Machine-learning estimates, not calculations

ML-HSE06 predicts that Re on Si's site next to Sr on Si's site in β-Si3N4 (remark: shallow levels aren't counted) has a location of ε(+1/0) above the valence band edge of 1.2 eV.